## Mn3CoGe2 (space group P-6m2), (11-20) surface
ML-r2SCAN meta-GGA results
surface energy: 1.26 J/m2